a-Co0.54B0.36Si0.1 was studied in ML-r2SCAN (remark: a learned potential made the glass), where its mass density equals 7.28 g/cm^3.
Within ML-r2SCAN+rVV10, amorphous Bi60Pd26La14 oxide (remark: a learned potential made the glass) is found to have a mass density of 7.64 g/cm^3.